Machine-learning estimates, not calculations

Im-3m Na(110) on P-3m1 SrMg2N2(10-11) was studied in estimated r²SCAN+rVV10 (remark: this method failed a lab check: work of separation), where its work of separation equals 0.44 J/m². Within estimated r²SCAN+rVV10, cubic HfRu(100)/hexagonal ZnS(10-10) (remark: this method failed a lab check: work of separation) is found to have a work of separation of 2.15 J/m². cubic Cr(111)/cubic LaPd3(100) was studied in estimated r²SCAN+rVV10, where its work of separation equals 3.95 J/m². Pm-3m Ni3Ge(110) on Fm-3m ThN(100) was studied in estimated r²SCAN+rVV10, where its work of separation equals 3.53 J/m². R-3m Sr3V2O8(01-12) on P-62m CaP(10-10) was studied in estimated r²SCAN+rVV10, where its work of separation equals 1.37 J/m². Fm-3m Cs2PbCl6(110) on Fm-3m SrF2(110) was studied in estimated r²SCAN+rVV10, where its work of separation equals 0.18 J/m². cubic Cu(111)/orthorhombic P(010) was studied in estimated r²SCAN+rVV10 (remark: this method failed a lab check: work of separation), where its work of separation equals 1.51 J/m². Within estimated r²SCAN+rVV10, Fm-3m PbS(110) on I-42d CdSnP2(110) is found to have a work of separation of 0.98 J/m².